A fitted model's guesses for known or invented materials (not calculations):

ML-r²SCAN+rVV10 run on amorphous silicon-phosphorus (51 at.% Si and 49 at.% P) (remark: a learned potential made the glass) finished: ρ = 3.11 g/cm3
ML-r²SCAN+rVV10 run on amorphous Al70Co30 oxynitride with 22% N (remark: a learned potential made the glass) finished: ρ = 3.74 g/cm3
ML-r²SCAN+rVV10 run on amorphous Si52B40P8 oxynitride with 32% N (remark: a learned potential made the glass) finished: ρ = 2.28 g/cm3
ML-r²SCAN+rVV10 run on amorphous Si39Ti32Bi29 oxide (remark: a learned potential made the glass) finished: ρ = 4.82 g/cm3
ML-r²SCAN+rVV10 run on amorphous Ge/W-doped Al2O3 (13 cation % Ge and 9 cation % W) (remark: a learned potential made the glass) finished: ρ = 3.94 g/cm3
ML-r2SCAN meta-GGA run on amorphous Co82B14Bi4 (remark: a learned potential made the glass) finished: ρ = 8.82 g/cm3
ML-r²SCAN+rVV10 run on amorphous In-Zn-W-O (cation ratio In:Zn:W = 65:21:14) (remark: a learned potential made the glass) finished: ρ = 6.81 g/cm3
ML-r²SCAN+rVV10 run on amorphous silicon-tellurium-selenium (5 at.% Si, 27 at.% Te and 68 at.% Se) (remark: a learned potential made the glass) finished: ρ = 4.61 g/cm3
ML-r²SCAN+rVV10 run on amorphous Sb27Se43Te30 (remark: a learned potential made the glass) finished: ρ = 5.42 g/cm3
ML-r²SCAN+rVV10 run on amorphous gallium-tellurium-selenium (11 at.% Ga, 53 at.% Te and 36 at.% Se) (remark: a learned potential made the glass) finished: ρ = 5.25 g/cm3
ML-r²SCAN+rVV10 run on amorphous Zr-Hf-Ti-Al-O (cation ratio Zr:Hf:Ti:Al = 41:30:19:10) (remark: a learned potential made the glass) finished: ρ = 6.29 g/cm3
ML-r2SCAN meta-GGA run on amorphous cobalt-zirconium-lanthanum (86 at.% Co, 8 at.% Zr and 6 at.% La) (remark: a learned potential made the glass) finished: ρ = 8.32 g/cm3
ML-r²SCAN+rVV10 run on amorphous aluminum-phosphorus-tellurium (52 at.% Al, 42 at.% P and 6 at.% Te) (remark: a learned potential made the glass) finished: ρ = 3.61 g/cm3
ML-r²SCAN+rVV10 run on amorphous magnesium-silicon-selenium (13 at.% Mg, 28 at.% Si and 59 at.% Se) (remark: a learned potential made the glass) finished: ρ = 3.35 g/cm3
ML-r²SCAN+rVV10 run on amorphous B/Hf/Al-doped SiO2 (8 cation % B, 7 cation % Hf and 6 cation % Al) (remark: a learned potential made the glass) finished: ρ = 2.60 g/cm3
ML-r²SCAN+rVV10 run on amorphous Si49Zr32Nb19 oxynitride with 6% N (remark: a learned potential made the glass) finished: ρ = 3.72 g/cm3